Surrogate-model predictions

cubic CdS(100)/CuRhO₂(011̄2)
functional: surrogate r2SCAN+rVV10
work of separation: 1.11 J/m²

Mg(0001)/YGe(111)
functional: surrogate r2SCAN+rVV10
work of separation: 1.3 J/m²

VB(010)/tetragonal BaTiO₃(210)
functional: surrogate r2SCAN+rVV10
remark: this method failed a lab check: work of separation
work of separation: 2.66 J/m²

FeAl₆(100)/c-BN(110)
functional: surrogate r2SCAN+rVV10
remark: this method failed a lab check: work of separation
work of separation: 1.52 J/m²

SrMg₂Sb₂(101̄1)/cubic GaN(100)
functional: surrogate r2SCAN+rVV10
work of separation: 2.43 J/m²

In(110)/HfC(100)
functional: surrogate r2SCAN+rVV10
work of separation: 1.58 J/m²

SrGd₂O₄(100)/RbLuO₂(0001)
functional: surrogate r2SCAN+rVV10
work of separation: 1.2 J/m²

Pt(111)/NbO(110)
functional: surrogate r2SCAN+rVV10
work of separation: 3.41 J/m²